Calculated results with some random noise added

monoclinic HfO2 (P21/c), Al_Hf-Ti_Hf complex by approximate HSE06 -> binding energy (positive if they attract) (Al_Hf(-1) + Ti_Hf(-1) → Al_Hf–Ti_Hf(-2)) -0.14 eV
sapphire (Al2O3), complex of substitutional C on the O sublattice and Ca in place of one Al atom by approximate HSE06 (remark: C_O–Ca_Al(+5) may not be converged; C_O(+6) may not be converged) -> binding energy (attraction positive) for C_O(+6) + Ca_Al(-1) → C_O–Ca_Al(+5) 5.33 eV
4H-SiC, Cl_C substitution next to an extra, interstitial oxygen atom by approximate HSE06 -> binding energy evaluated at mid-gap 2.44 eV